Estimates only: a machine-learned model predicted what each named method would give, and no value below is a calculation or measurement. Some random noise has been added.

Question: For the Co interstitial trapped by a cluster of three C substituted next to a vacancy in Ge (Fd-3m), what is the attachment energy (one extra neutral interstitial joining a neutral cluster, positive if bound) in surrogate HSE06? Answer: about 3.09 eV.
With exchange and correlation described by surrogate HSE06, the neutral-state binding energy for the Ag-on-Si substitution with a single Cr interstitial as its nearest neighbour in SiGe, ordered as zinc blende (the real alloy is random) is about 1.9 eV.
Property: cumulative binding energy; system: a vacancy whose nearest neighbours include two Zn and two P in Ge (remark: all defects neutral); surrogate HSE06 value: 4.9 eV.
Within the surrogate HSE06 approximation, the trapping energy (energy released when the neutral cluster binds one more neutral interstitial) for the Co interstitial attached to a vacant site bordered by two Si in substitutional positions in germanium takes the value 3.97 eV.
